Surrogate-model predictions

- θ-Al2O3, Sr substituting for Al immediately neighbouring an empty O lattice site: ML-predicted HSE06 fixed-charge binding energy (q = +2) 1.84 eV
- periclase (MgO), one Sc atom in place of a host Mg atom in the first coordination shell of Cl at a site normally held by O: ML-estimated HSE06 binding energy of the complex formed via Cl_O(+1) + Sc_Mg(0) + e⁻ → Cl_O–Sc_Mg(0) 0.7 eV
- silicon, complex of interstitial O and interstitial O: estimated HSE06 binding energy, neutral complex from neutral partners 0.64 eV
- β-Ga2O3, I occupying one O site in the first coordination shell of Re occupying one Ga site: estimated HSE06 binding energy of the pair in charge state +2 -0.41 eV
- 4H-SiC, complex of gold replacing a carbon atom and antimony substituting for silicon: surrogate HSE06 pair binding energy at total charge -2 1.85 eV
- anatase TiO2, Se_O-V_O complex: ML-estimated HSE06 binding energy (positive if they attract) (Se_O(+4) + v_O(+2) → Se_O–v_O(+6)) -0.18 eV